ML-r2SCAN gives largely disordered W3Ba on top of a-HfO2, with 4.5 interfacial O atoms per nm² (remark: a learned potential made the glass) a rigid work of separation of 2.60 J/m^2.
ML-r2SCAN predicts that FeMo on top of a-HfSiO4 (remark: a learned potential made the glass) has a rigid work of separation of 1.77 J/m^2.
ML-r2SCAN gives crystalline Ta3W on top of a-ZrO2, with 2 interfacial O atoms per nm² (remark: a learned potential made the glass) a rigid work of separation of 3.73 J/m^2.
ML-r2SCAN predicts that Al3Ni on top of a-ZrO2 (remark: a learned potential made the glass) has a rigid work of separation of 1.92 J/m^2.